orthorhombic Ag2RuO4 (silver ruthenium oxide) (Pnma, #62) by ML-r2SCAN shifted to the HSE06 gap → long-wavelength Δn 0.22